A fitted model's guesses for materials that may not exist (not calculations):

At the ML-r2SCAN+rVV10 level, RbMg₂In₂Cl₇ in C2/m shows an average electron effective mass of 0.80 m_e.
According to ML-r2SCAN+rVV10 with HSE06 band edges, a substitutional silver impurity at the cadmium site (Ag(Cd)) in MgCdSe₂ in P3m1 (remark: further charges may be stable) has an acceptor ionization energy (-1/0) of 0.89 eV.
At the ML-r2SCAN level, TaSi2 on AlGaN2(10-10) shows an interfacial energy per unit area (γ_int) of 2.01 J m⁻².
According to ML-r2SCAN, the (100) surface of BeZnSi2As4 in I4mm (from the bulk band edges) has an ionization potential (IP) of 5.08 eV.
At the ML-r2SCAN+rVV10 level, Ru(0001) on Pd2Si(11−21) (Fe2P structure) (remark: this method failed a lab check) shows a work of separation of 4.03 J m⁻².
At the ML-r2SCAN level, amorphous SiO2/HfO2 with an oxide layer of Ag (remark: a learned potential made the glass; this method failed a lab check; the HfO2 is largely crystalline) shows a ΔVT of -0.945 V.
At the ML-r2SCAN level, amorphous Al₃₆.₂Te₃.₁O₆₀.₆ (remark: a learned potential made the glass) shows a dielectric constant κ (static) of 9.2.
At the ML-r2SCAN+rVV10 level, amorphous silicon-phosphorus (58 at.% Si and 42 at.% P, density 2.235 g/cm³) (remark: a learned potential made the glass) shows a tensile modulus of 90 GPa.
According to ML-r2SCAN, CsKSnSe₂S in C2/m has an isotropic average of the lattice thermal conductivity tensor at 300 K without isotopic disorder (phonon Boltzmann equation, r2SCAN meta-GGA) of 0.44 W/mK.
At the ML-HSE06 level, KNaIrS₅ in P2₁/c shows a predicted band gap Eg of 1.35 eV.
According to ML-r2SCAN, Sr₂LiMnP₅O₁₅ in P4mm (remark: without LO-TO splitting) has a top zone-centre optical mode of 1271 1/cm.
At the ML-r2SCAN with HSE06's shift level, amorphous Hf₃₆.₂O₄₆.₆N₁₇.₂ (remark: a learned potential made the glass; this method failed a lab check) shows a predicted Eg (Tauc) of 3.71 eV.
According to ML-r2SCAN+rVV10, Pb(001) on B-ended Ta2B(001) (CuAl2 structure) (remark: this method failed a lab check) has a work of separation of 1.67 J m⁻².
According to an ML model of a dielectric-dependent hybrid + SOC, the β-Al₀.₂₅In₀.₂₅Ga₁.₅O₃/β-In₀.₅Al₀.₅GaO₃ heterojunction on β-Al₀.₇₅Ga₁.₂₅O₃(010) (remark: this method failed a lab check) has a conduction band offset (β-Al₀.₅In₀.₅GaO₃ relative to β-Al₀.₂₅In₀.₂₅Ga₁.₅O₃) of -0.13 eV.
According to ML-HSE06 on a learned potential's paths, migration of the oxygen vacancy in Zn₂Zr₇O₁₆ in R-3 (ion charge: -2, path: the easiest) has an activation energy for migration of 0.80 eV.
At the ML-r2SCAN+rVV10 with HSE06 band edges level, antisite arsenic on the tin sublattice (As(Sn)) in Sr₅Sn₂As₆ in Pbam (remark: further charges may be stable) shows an E(0/+1) - E_VBM of 0.35 eV.
According to ML-r2SCAN, CoRh₇ in P-31m has a bulk modulus B of 268 GPa.
At the ML-r2SCAN+rVV10 level, LaY₂P₃ in P6₃/mmc shows a Drude plasma frequency of 1.02 eV.
According to ML-r2SCAN+rVV10, Gd₄MgTe₇ in P-3m1 (at 300 K) has an isotopically pure lattice thermal conductivity of 1.51 W/mK.
According to ML-r2SCAN, DyGaB₄ in P6/mmm has an electrical resistivity at 300 K of 14.6 μΩ·cm.
At the ML model of a dielectric-dependent hybrid + SOC level, the PbTi₀.₅Sn₀.₅O₃/lanthanum aluminate heterojunction on SrTiO₃(001) (remark: this method failed a lab check) shows a valence band offset (PbSn₀.₅Ti₀.₅O₃ relative to LaAlO₃) of 0.89 eV.
According to ML-r2SCAN+rVV10 with HSE06 band edges, disilicon dinitride oxide (110) [Cmc2₁]/zinc oxide (0001)A [P6₃mc] has a valence band offset (Si₂N₂O relative to ZnO) of -0.01 eV.
At the ML-r2SCAN on a learned potential's paths level, migration of the sodium vacancy in penkvilksite-1M (Na₂TiSi₄O₁₁·2H₂O) (ion charge: 2, path: the easiest) shows an activation energy for migration of 1.02 eV.
According to ML-r2SCAN+rVV10 with HSE06 band edges, ML zirconium disulfide on a bismuth(01-12) electrode (remark: this method failed a lab check) has an n-type Schottky barrier height of 0.29 eV.